Formula, Space group, Case, Method, Remark, Result
Zr3VN4, "Cmmm, orthorhombic", (0 1 0) facet, ML-r2SCAN, -, electron work function 2.22 eV
CdSc2Te4, Pnc2, -, ML-r2SCAN, -, "isotropic average of the lattice thermal conductivity tensor at 300 K without isotopic disorder (phonon Boltzmann equation, r2SCAN meta-GGA) 2.36 W/m-K"
GaAlO3, "R32, rhombohedral", Mn dopant on an Al site (Mn_Al), ML-r2SCAN with HSE06 band edges, further charges may be stable, (0/+) thermodynamic transition level above the valence band edge 2.94 eV
La0.5Y0.5Ga0.25Sc0.75O3/Ba0.5Sr0.5Sn0.25Ti0.75O3 on NdGaO3(001), -, -, an ML model of a dielectric-dependent hybrid + spin-orbit coupling, this method failed a lab check, E_v(La0.5Y0.5Ga0.25Sc0.75O3) - E_v(Ba0.5Sr0.5Sn0.25Ti0.75O3) 0.02 eV
Nb9MoO25, C2, -, ML-r2SCAN+U, -, K_0 165 GPa
"P21/m MoTe2(001) on F-43m BAs(100), fit 4", -, -, ML-r2SCAN+rVV10 with HSE06 band edges, this method failed a lab check, Schottky barrier to the conduction band 1.35 eV
AlSb0.9375As0.0625/Al0.9375In0.0625As on InP(001), -, -, ML-HSE06 + spin-orbit coupling, this method failed a lab check, E_v(AlAs0.0625Sb0.9375) - E_v(In0.0625Al0.9375As) 0.80 eV
GaP(100) deposited on Ca4Bi2O(001), -, -, ML-r2SCAN+rVV10 with HSE06 band edges, -, E_v(GaP) - E_v(Ca4Bi2O) -1.08 eV
Cu3AlGeS5, "Cc, monoclinic", (3 1 -1) facet, ML-r2SCAN, -, surface energy σ 0.51 J m-2
Cs3Si4SnSe7, "I-42m, tetragonal", antisite Se on the Si sublattice (Se_Si), ML-HSE06, further charges may be stable, (-/0) thermodynamic transition level above the valence band edge 1.38 eV
PtCoO2(0001)/Zn2V2O7(110), -, -, ML-r2SCAN+rVV10 with HSE06 band edges, this method failed a lab check, Schottky barrier to the conduction band 0.63 eV
ZrCr2 on CdTe(001), -, -, ML-r2SCAN with HSE06 band edges, this method failed a lab check, Schottky barrier to the conduction band 0.39 eV
Cu2InAlS4, "I-42m, tetragonal", at 300 kelvin, ML-r2SCAN, -, κ_lat without phonon-isotope scattering 6.9 W/m-K
Ca3Se2Te, "C2, monoclinic", -, ML-r2SCAN+rVV10, -, elastic shear modulus 26.6 GPa
Ta3B2S3, P3m1, (0001) surface, ML-r2SCAN, -, electron work function 5.69 eV
ErScGeSe, "R-3m, rhombohedral", -, ML-r2SCAN, -, elastic shear modulus 48.1 GPa
Y2MgAu2, "P4/mbm, tetragonal", (1 1 0) facet, an ML model of the study of adsorption in HSE06+D4 (starting from r2SCAN+rVV10's structures), -, HSE06-D4 E_ad of O -2.85 eV
amorphous In46Fe36Ga18 oxide, -, -, ML-r2SCAN+rVV10, a learned potential made the glass, density ρ 6.09 g/cm^3
amorphous Si59Mg41 oxynitride with 13% N, -, -, ML-r2SCAN, a learned potential made the glass, ΔE_f -2.65 eV per atom
LaGa3Te8, "P4/nmm, tetragonal", -, ML-PBEsol + spin-orbit coupling, -, electrical resistivity at 300 K 52 micro-ohm cm
Ca3PtAl8O16, "Cm, monoclinic", "Al_i migration, ion charge: -1, path: the easiest", ML-r2SCAN on a learned potential's paths, -, migration energy ΔE_m 1.47 eV
ML SnSe supported on Pb(100), -, -, ML-r2SCAN+rVV10, -, unrelaxed work of separation W_sep 0.48 J m-2
β-Ga1.75In0.25O3/β-Al0.25In0.25Ga1.5O3 on β-Al0.25Ga1.75O3(010), -, -, an ML model of a dielectric-dependent hybrid + spin-orbit coupling, this method failed a lab check, E_c(β-Al0.25In0.25Ga1.5O3) - E_c(β-In0.25Ga1.75O3) 0.23 eV
Nb5AlCo2, "I4/mcm, tetragonal", (1 1 0) facet, ML-r2SCAN, -, electron work function 4.10 eV